Estimated by a model fitted to DFT

Calculations on the interface between Cd(0001) and lithiophosphate-type Li3PO4(010) with surrogate r2SCAN+rVV10 (remark: this method failed a lab check: a work of adhesion's change between two substrates) yield a work of separation of 0.37 J/m^2.
With surrogate r2SCAN+rVV10, we obtain for Immm V3B4(001) on Pnma PtSi(100) a work of separation of 4.08 J/m^2.
Calculations on B2 PrMg(100) with a bcc Cr(100) overlayer with surrogate r2SCAN+rVV10 yield a work of separation of 2.45 J/m^2.
Calculations on the interface between Li(110) and zircon-type HfSiO4(100) with surrogate r2SCAN+rVV10 (remark: this method failed a lab check: a work of adhesion's change between two substrates) yield a work of separation of 1.15 J/m^2.
Calculations on defect chalcopyrite ZnIn2Se4(001) with a cubic RuAl(100) overlayer with surrogate r2SCAN+rVV10 (remark: this method failed a lab check: work of separation) yield a work of separation of 3.14 J/m^2.
With surrogate r2SCAN+rVV10, we obtain for the interface between Zr(0001) and Co2Si-type Ni2Si(101) (remark: this method has passed no lab check, and failed one on pairs that react) a work of separation of 4.35 J/m^2.
With surrogate r2SCAN+rVV10, we obtain for hexagonal BN(0001) with an α-Ti3AlC2(0001) overlayer (remark: this method failed a lab check: work of separation) a work of separation of 1.16 J/m^2.
Calculations on Pnma SrRuO3(100) on F-43m Li2AgSb(110) with surrogate r2SCAN+rVV10 (remark: this method failed a lab check: work of separation) yield a work of separation of 1.56 J/m^2.
With surrogate r2SCAN+rVV10, we obtain for hexagonal MoS2(0001) with an orthorhombic ScGe2(021) overlayer (remark: this method failed a lab check: work of separation) a work of separation of 0.39 J/m^2.
With surrogate r2SCAN+rVV10, we obtain for P4/mmm NbRu(111) on Im-3m Mo(111) a work of separation of 6.5 J/m^2.
Calculations on tetragonal CuAu(110) with a WC-type MoP(0001) overlayer with surrogate r2SCAN+rVV10 yield a work of separation of 3.76 J/m^2.
With surrogate r2SCAN+rVV10, we obtain for cubic BeS(110) with a tetragonal CuInSe2(110) overlayer a work of separation of 0.23 J/m^2.